Values estimated by a neural network (not calculations):

| Compound | Symmetry | Theory | Formation enthalpy [eV/atom] |
|---|---|---|---|
| Ac2Si3P2O14 | Pnma | ML-r²SCAN | -3.12 |
| CeZr2C2N | P4/nmm | ML-r²SCAN | -1.17 |